Surrogate-model predictions

Formula, Method, Remark, Separation work [J m⁻²]
P6/mmm YCo5(10-10) on I4/mmm NbGa3(101), ML-estimated r2SCAN+rVV10, -, 3.98
α-W(110) on top of SrTiO3(100), ML-estimated r2SCAN+rVV10, this method failed a lab check: work of separation, 2.19
Cu2CdGeTe4(001) on top of Ba2CaWO6(110), ML-estimated r2SCAN+rVV10, -, 1.01
HfSi(110) on top of LiBr(100), ML-estimated r2SCAN+rVV10, this method failed a lab check: work of separation, 0.46